Estimates for ideal, clean interfaces

At the estimated r2SCAN+rVV10 level, PtGe2(010) on top of AgGaTe2(110) (remark: this method failed a lab check: work of separation) shows a work of interfacial separation of 1.06 J m⁻².
At the estimated r2SCAN+rVV10 level, P42/mnm V8N(100) on P6222 TaGe2(0001) shows a work of interfacial separation of 4.59 J m⁻².
According to estimated r2SCAN+rVV10, Sr2Ru3O10(10-1) on top of Sr4As2O(001) (remark: this method failed a lab check: work of separation) has a work of interfacial separation of 1.74 J m⁻².
At the estimated r2SCAN+rVV10 level, Co2Si(100) on top of Cu3Au(110) shows a work of interfacial separation of 3.89 J m⁻².
At the estimated r2SCAN+rVV10 level, ScPt3(100) on top of AgCuS(110) (remark: this method failed a lab check: work of separation) shows a work of interfacial separation of 2.3 J m⁻².
At the estimated r2SCAN+rVV10 level, WC(10-11) on top of Sr3Ti2O7(001) (remark: this method failed a lab check: work of separation) shows a work of interfacial separation of 2.23 J m⁻².
According to estimated r2SCAN+rVV10, Li(110) on top of Pt2Ge(10-10) has a work of interfacial separation of 2.61 J m⁻².
According to estimated r2SCAN+rVV10, Ac(111) on top of NiAs(10-11) has a work of interfacial separation of 2.8 J m⁻².
According to estimated r2SCAN+rVV10, Imma BaAg2(011) on P63/mmc SrAgP(10-10) (remark: this method failed a lab check: work of separation) has a work of interfacial separation of 0.94 J m⁻².
According to estimated r2SCAN+rVV10, ScTe(10-10) on top of Ni3N(0001) has a work of interfacial separation of 1.72 J m⁻².
According to estimated r2SCAN+rVV10, Fe(100) on top of Ta2B(101) has a work of interfacial separation of 4.83 J m⁻².
According to estimated r2SCAN+rVV10, Pm-3m Ti3AlC(100) on I-4 Cu2ZnSnSe4(100) (remark: this method failed a lab check: work of separation) has a work of interfacial separation of 2.58 J m⁻².
At the estimated r2SCAN+rVV10 level, hexagonal Co(0001) on top of SrMg2Bi2(10-11) (remark: this method failed a lab check: work of separation) shows a work of interfacial separation of 1.45 J m⁻².
At the estimated r2SCAN+rVV10 level, Nb2AlC(0001) on top of SiC2N4(111) (remark: this method failed a lab check: work of separation) shows a work of interfacial separation of 2.29 J m⁻².
According to estimated r2SCAN+rVV10, Ga(001) on top of CrO2(100) has a work of interfacial separation of 1.35 J m⁻².
According to estimated r2SCAN+rVV10, the corundum-structured Al2O3(01−12)/Sr(001) interface (remark: this method failed a lab check: a work of adhesion's change between two substrates) has a work of separation (WoS) of 0.87 J m⁻².
According to estimated r2SCAN+rVV10, Zr3AlN(001) on top of Ti3Ge(101) has a work of interfacial separation of 3.58 J m⁻².
At the estimated r2SCAN+rVV10 level, TiN(100) on top of Ti2N(110) shows a work of interfacial separation of 3.46 J m⁻².
At the estimated r2SCAN+rVV10 level, the IrSi(011)/Zr(0001) interface (remark: this method has passed no lab check, and failed one on pairs that react) shows a work of separation (WoS) of 4.42 J m⁻².
At the estimated r2SCAN+rVV10 level, YbHg(111) on top of YZn(111) shows a work of interfacial separation of 2.64 J m⁻².
According to estimated r2SCAN+rVV10, I4/mmm TiGa3(101) on I4/mcm Mo5Ge3(101) has a work of interfacial separation of 3.87 J m⁻².
At the estimated r2SCAN+rVV10 level, P6422 TaSi2(10-11) on P63/mmc Ti(10-10) shows a work of interfacial separation of 4.65 J m⁻².
At the estimated r2SCAN+rVV10 level, rhombohedral Al2O3(0001) on top of RbHoS2(0001) shows a work of interfacial separation of 0.47 J m⁻².
At the estimated r2SCAN+rVV10 level, the ZrSi(210)/Pt3Sn(111) interface (remark: this method has passed no lab check, and failed one on pairs that react) shows a work of separation (WoS) of 3.4 J m⁻².